A fitted model's guesses for possibly hypothetical materials (not calculations):

With ML-r2SCAN shifted to the HSE06 gap, we obtain for rhombohedral K4Rb2Ba3Mo6O24 (space group R-3m, no. 166) an energy at which direct absorption first reaches 1 per micrometre of 5.60 eV.

Calculations on monoclinic CaIn2Te2Se2 (space group C2, no. 5) with ML-r2SCAN+rVV10 shifted to the HSE06 gap yield an energy at which direct absorption first reaches 1 per micrometre of 2.53 eV.

With ML-r2SCAN shifted to the HSE06 gap, we obtain for rhombohedral VIO3 (space group R3m, no. 160) an energy at which direct absorption first reaches 1 per micrometre of 2.02 eV.

Calculations on Co3GeO8 (space group C2/m) with ML-r2SCAN+U+rVV10 shifted to the HSE06 gap yield an energy at which direct absorption first reaches 1 per micrometre of 2.55 eV.

Calculations on monoclinic Ce2OBr3 (space group C2/m, no. 12) with ML-r2SCAN+rVV10 shifted to the HSE06 gap yield an energy at which direct absorption first reaches 1 per micrometre of 1.29 eV.

With ML-r2SCAN+rVV10 shifted to the HSE06 gap, we obtain for NaAuI2 (space group R-3m) an energy at which direct absorption first reaches 1 per micrometre of 4.37 eV.

Calculations on FrKNp3In9Fe2Br26 (space group I-4m2) with ML-r2SCAN+U+rVV10 shifted to the HSE06 gap yield an energy at which direct absorption first reaches 1 per micrometre of 2.70 eV.

With ML-r2SCAN+rVV10 shifted to the HSE06 gap, we obtain for RbCeZnSe3 (space group Cmcm) an energy at which direct absorption first reaches 1 per micrometre of 3.42 eV.